Properties predicted by machine learning for real and hypothetical materials (not calculations):

Crystal; Space group; System; Functional; Result
MgTaVO6; P2_12_12; -; ML-DFT-HSE06; predicted band gap including spin-orbit coupling 3.8 eV
Sr3Ge2VO9; C2/m; -; ML-r²SCAN+U; effective mass of electrons along the crystallographic c axis 4 m_e
CaSc2Te3; P-3m1; -; ML-r²SCAN+rVV10; reflectance at 633 nm 17 %
Ba3Np2O4N3; C2/c; -; ML-DFT-HSE06; refractive index 2.3
GaIn(AlO3)2; R-3; -; ML-r²SCAN+U; density-of-states mass m_d* for holes 7 m_e
LiBa3SbO6; R-3c; -; ML-DFT-HSE06; birefringence magnitude 0.02
Cs4Tc2OBr10; I4/mmm; -; ML-r²SCAN+rVV10; predicted min. direct gap 1.6 eV
Sc2Po3; Immm; evaluated at temperature T = 300 K; ML-r²SCAN+rVV10; phonon thermal conductivity 4 W/m-K
Ca2Y3Se6; C2/m; -; ML-r²SCAN+rVV10; net spin moment 0.00 Bohr magnetons per atom
Sc3AlInN5; P6_3/mmc; -; ML-DFT-r2SCAN; Young's modulus 246 GPa
ZrTi3Si4; Pm; -; ML-DFT-r2SCAN; average acoustic velocity 5.2 km/s
ordered In0.5Al0.5Br2; P2/c; (1 1 0) slab, from the bulk band edges; ML-DFT-HSE06; EA 2.8 eV
HfNi2Cu3; P4/mnc; -; ML-DFT-r2SCAN; density 11 g/cm^3
Ca3Hg11; Immm; -; ML-DFT-r2SCAN; reflectance at 550 nm 66 %
Sn3Te2S; C2/c; -; ML-r²SCAN+rVV10; D(E_F) 0.007 per eV per atom
Cs2AuF6; C2/m; -; ML-DFT-r2SCAN; largest phonon frequency in the Brillouin zone 588 cm⁻¹